Estimated by a model fitted to DFT

Crystal, Space group, System, Theory, Remark, Result
In2O3, Ia-3, "As migration by the vacancy mechanism, bixbyite, on O's site, paired with a vacancy of O, charge +1", ML-estimated HSE06, -, migration barrier 2.37 eV
cubic Y2O3, Ia-3, Mn on Y's site next to interstitial N, ML-HSE06, shallow levels aren't counted, transition level above valence band (+1/0) 2.4 eV
aluminum arsenide, -, vacancy-Sn pair (V_As–Sn_Al), surrogate HSE06, shallow levels aren't counted, transition level above valence band (0/-1) 1.7 eV
zinc-blende SiGe, F-43m, "Se on Si's site next to interstitial H, an ordered alloy", ML-predicted HSE06, -, binding energy (positive if they attract) (Se_Si(0) + H_i(-1) → Se_Si–H_i(-1)) 0.43 eV
3C-silicon carbide, F-43m, "F diffusing interstitially, q=+1", ML-HSE06, -, migration barrier 2.7 eV
rutile SnO2, P42/mnm, Ge on Sn's site next to Li on Sn's site, estimated HSE06, -, binding energy (positive if they attract) (Fermi level at the valence band's top) 0.52 eV
zinc oxide, -, Zn-Al pair (Znᵢ–Al_Zn), estimated HSE06, -, binding energy (positive if they attract) (Fermi level at the valence band's top) -1.08 eV
theta-alumina, -, N-Ga pair (Nᵢ–Ga_O), ML-predicted HSE06, shallow levels aren't counted, transition level above valence band (+4/+2) 1.55 eV
monoclinic HZO, Pc, "Co-Cu pair (Coᵢ–Cu_Zr), ordered alloy structure", ML-predicted HSE06, shallow levels aren't counted, transition level above valence band (+3/+2) 0.7 eV
SnO, P4/nmm, "Sb migration by the interstitial mechanism, tetragonal, charge -1", ML-r2SCAN, -, migration barrier 0.82 eV
alpha-quartz germanium dioxide, P3₁21, N-Li pair (Nᵢ–Liᵢ), surrogate HSE06, -, binding energy (positive if they attract) (Li_i(+1) + N_i(+1) → Li_i–N_i(+2)) -0.5 eV
m-hafnium oxide, -, vacancy-Be pair (V_Hf–Be_Hf), ML-HSE06, -, binding energy (positive if they attract) (between neutral defects) 1.62 eV
alpha-quartz SiO2, P3221, Fe on Si's site next to N on O's site, ML-estimated HSE06, shallow levels aren't counted, transition level above valence band (+2/+1) 0.53 eV
beta-gallium oxide, -, C-Ge pair (Cᵢ–Ge_Ga), ML-HSE06, shallow levels aren't counted, transition level above valence band (+1/-1) 4.18 eV
beta-silicon nitride, -, C-C pair (C_Si–C_Si), surrogate HSE06, -, binding energy (positive if they attract) (C_Si(+1) + C_Si(+1) → C_Si–C_Si(+2)) 0.97 eV
Y3Al5O12, Ia-3d, "Zr migration by the interstitial mechanism, garnet, charge +2", ML-r2SCAN, -, migration barrier 1.26 eV
rutile (titanium dioxide), -, O-Cu pair (Oᵢ–Cuᵢ), estimated HSE06, shallow levels aren't counted, transition level above valence band (-1/-2) 3.28 eV
gallium antimonide, -, vacancy-As pair (V_Sb–As_Sb), ML-predicted HSE06, shallow levels aren't counted, transition level above valence band (+1/-1) 0.36 eV
MgO, Fm-3m, S on O's site next to interstitial Mn, ML-estimated HSE06, -, binding energy (positive if they attract) (S_O(0) + Mn_i(-1) → S_O–Mn_i(-1)) 0.37 eV
aluminum, -, Na–vacancy pair moving on the Al sublattice, ML-predicted r2SCAN, -, migration barrier 1 eV
zinc-blende GaAs, F-43m, As on Ga's site next to interstitial Cr, ML-predicted HSE06, shallow levels aren't counted, transition level above valence band (+1/0) 0.92 eV
nickel, -, Ru–vacancy pair moving on the Ni sublattice, surrogate r2SCAN, -, migration barrier 1.45 eV
AlN, P63mc, "Sb migration by the interstitial mechanism, wurtzite, charge +1", ML-estimated r2SCAN, -, migration barrier 1.33 eV
diamond-cubic Ge, Fd-3m, Pd on Ge's site next to interstitial H, ML-predicted HSE06, -, binding energy (positive if they attract) (Fermi level at mid-gap) 1.29 eV